Within ML-DFT-r2SCAN, NaNi4(BO3)3 (Ama2) (remark: without LO-TO splitting) is found to have a highest phonon wavenumber at q = 0 (without LO–TO splitting) of 1345 cm-1.
RbCuSb2Se4·H2O (Pnma) was studied in ML-DFT-r2SCAN (remark: without LO-TO splitting), where its highest phonon wavenumber at q = 0 (without LO–TO splitting) equals 2981 cm-1.
Within ML-DFT-r2SCAN, Fr2Be3Mo2O10 (P-1) (remark: without LO-TO splitting) is found to have a highest phonon wavenumber at q = 0 (without LO–TO splitting) of 1053 cm-1.
Ge2H6BaN8O4 (C2/c) was studied in ML-r2SCAN+rVV10 (remark: without LO-TO splitting), where its highest phonon wavenumber at q = 0 (without LO–TO splitting) equals 3584 cm-1.
GdCrO4 (gadolinium chromate(V)) (I41/a) was studied in ML-r2SCAN+U (remark: without LO-TO splitting), where its highest phonon wavenumber at q = 0 (without LO–TO splitting) equals 840 cm-1.
Within ML-DFT-r2SCAN, Ca4SnAs4 (P-43n) (remark: without LO-TO splitting) is found to have a highest phonon wavenumber at q = 0 (without LO–TO splitting) of 239 cm-1.
Bi14Sb8Te2Se35O5 (Pna21) was studied in ML-DFT-r2SCAN (remark: without LO-TO splitting), where its highest phonon wavenumber at q = 0 (without LO–TO splitting) equals 490 cm-1.
Within ML-r2SCAN+U, Ag2CoGaF7 weberite (remark: without LO-TO splitting) is found to have a highest phonon wavenumber at q = 0 (without LO–TO splitting) of 572 cm-1.
Within ML-DFT-r2SCAN, ScLa2AlO6 (R3) (remark: without LO-TO splitting) is found to have a highest phonon wavenumber at q = 0 (without LO–TO splitting) of 713 cm-1.
Within ML-DFT-r2SCAN, HfNd2O5 (P21/c) (remark: without LO-TO splitting) is found to have a highest phonon wavenumber at q = 0 (without LO–TO splitting) of 725 cm-1.
Within ML-DFT-r2SCAN, ZnH2C4S4 (P21) (remark: without LO-TO splitting) is found to have a highest phonon wavenumber at q = 0 (without LO–TO splitting) of 2806 cm-1.
GaNbO4 (C2/m) was studied in ML-DFT-r2SCAN (remark: without LO-TO splitting), where its highest phonon wavenumber at q = 0 (without LO–TO splitting) equals 929 cm-1.
Within ML-DFT-r2SCAN, YMnGe2 (Cmcm) (remark: without LO-TO splitting) is found to have a highest phonon wavenumber at q = 0 (without LO–TO splitting) of 270 cm-1.
NaAsTe (R-3) was studied in ML-DFT-r2SCAN (remark: without LO-TO splitting), where its highest phonon wavenumber at q = 0 (without LO–TO splitting) equals 232 cm-1.
Within ML-DFT-r2SCAN, YbP5 (P21/m) (remark: without LO-TO splitting) is found to have a highest phonon wavenumber at q = 0 (without LO–TO splitting) of 498 cm-1.
CaY2MoO6 (C2/c) was studied in ML-r2SCAN+U (remark: without LO-TO splitting), where its highest phonon wavenumber at q = 0 (without LO–TO splitting) equals 681 cm-1.
C16H10ClNO2 (P-1) was studied in ML-DFT-r2SCAN (remark: without LO-TO splitting), where its highest phonon wavenumber at q = 0 (without LO–TO splitting) equals 3086 cm-1.
V2GeN (P63/mmc) was studied in ML-DFT-r2SCAN (remark: without LO-TO splitting), where its highest phonon wavenumber at q = 0 (without LO–TO splitting) equals 593 cm-1.
Within ML-DFT-r2SCAN, HfGeTe3 (Pnma) (remark: without LO-TO splitting) is found to have a highest phonon wavenumber at q = 0 (without LO–TO splitting) of 201 cm-1.
Within ML-DFT-HSE06, Ag2ZnSiSe3S (Cm) (remark: without LO-TO splitting) is found to have a highest phonon wavenumber at q = 0 (without LO–TO splitting) of 481 cm-1.
CaCr2SnO6 (R3) was studied in ML-r2SCAN+U (remark: without LO-TO splitting), where its highest phonon wavenumber at q = 0 (without LO–TO splitting) equals 677 cm-1.
Within ML-DFT-r2SCAN, C15H16N2O6 (P21) (remark: without LO-TO splitting) is found to have a highest phonon wavenumber at q = 0 (without LO–TO splitting) of 3350 cm-1.
Na3CrF7 (I4/mmm) was studied in ML-r2SCAN+U (remark: without LO-TO splitting), where its highest phonon wavenumber at q = 0 (without LO–TO splitting) equals 635 cm-1.
CaCuV2O7 (P2/c) was studied in ML-DFT-r2SCAN (remark: without LO-TO splitting), where its highest phonon wavenumber at q = 0 (without LO–TO splitting) equals 982 cm-1.